- PrZr7H16 (space group Fm-3m): ML-r2SCAN modulus of rigidity 54 GPa
- Rh alloyed with Cu (T = 450 K): ML-r2SCAN GB segregation free energy -0.23 eV
- Fm-3m LiBr(110) on F-43m SiC(110): ML-r2SCAN+rVV10 with HSE06 band edges valence band lineup (film measured from the substrate) -1.83 eV
- NaF (100)/InGaZnO4 (11-20) interface: ML-r2SCAN+rVV10 with HSE06 band edges valence band lineup (film measured from the substrate) -2.87 eV
- YScAl2O6 (space group Pmc21): ML-r2SCAN optical dielectric constant calculated with r2SCAN 3.99
- Ba3Ra2Zn5Si5S8O12 (space group Fdd2), Zn on Si's site, in the growth that favours it most: ML-r2SCAN+rVV10 with HSE06 band edges (remark: further charges may be stable) defect formation enthalpy with the Fermi energy at midgap 1.78 eV
- MgGaAlO4 (space group P4122): ML-HSE06 high-frequency relative permittivity 3.15
- CdGeAsP (space group I212121), aluminum incorporated on the germanium sublattice: ML-HSE06 (remark: further charges may be stable) (0/-) CTL above the VBM 0.01 eV